hexagonal Hf5Al3N(0001)/hexagonal CdSe(11-20)
functional: ML-r2SCAN+rVV10 with HSE06 band edges
remark: this method failed a lab check
electron barrier: -0.27 eV

cubic CoSi2(110)/fluorite ThO2(111)
functional: ML-r2SCAN+rVV10 with HSE06 band edges
remark: this method failed a lab check
electron barrier: 2.28 eV

I4/mmm WSi2(001) on Fm-3m ScN(100)
functional: ML-r2SCAN+rVV10 with HSE06 band edges
remark: this method failed a lab check
electron barrier: -0.06 eV

P63/mmc Ta4AlC3(0001) on R-3c Cr2O3(0001)
functional: ML-r2SCAN+rVV10 with HSE06 band edges
remark: this method failed a lab check
electron barrier: 1.20 eV

hexagonal TaB2(10-12)/InSe(0001) (P6_3/mmc)
functional: ML-r2SCAN+rVV10 with HSE06 band edges
remark: this method failed a lab check
electron barrier: 0.42 eV

P-3m1 Ta2C(10-10) on P21/c LaVO4(010)
functional: ML-r2SCAN+rVV10 with HSE06 band edges
remark: this method failed a lab check
electron barrier: 0.64 eV

fcc Pt(100)/vacancy-ordered double perovskite Cs2ZrCl6(100)
functional: ML-r2SCAN+rVV10 with HSE06 band edges
remark: this method failed a lab check
electron barrier: 2.09 eV

orthorhombic Cu2GeTe3(010)/rhombohedral Ba2PCl(0001)
functional: ML-r2SCAN+rVV10 with HSE06 band edges
remark: this method failed a lab check
electron barrier: 1.45 eV

tetragonal Ti2N(210)/orthorhombic PbZrO3(001)
functional: ML-r2SCAN+rVV10 with HSE06 band edges
remark: this method failed a lab check
electron barrier: 0.21 eV

tetragonal Mn3Ga(001)/tetragonal BaO2(001)
functional: ML-r2SCAN+rVV10 with HSE06 band edges
remark: this method failed a lab check
electron barrier: 2.85 eV

tetragonal CoSn2(110)/cubic ZnS(110)
functional: ML-r2SCAN+rVV10 with HSE06 band edges
remark: this method failed a lab check
electron barrier: 1.54 eV

hexagonal Tc(10-11)/cuprite Cu2O(110)
functional: ML-r2SCAN+rVV10 with HSE06 band edges
remark: this method failed a lab check
electron barrier: 0.90 eV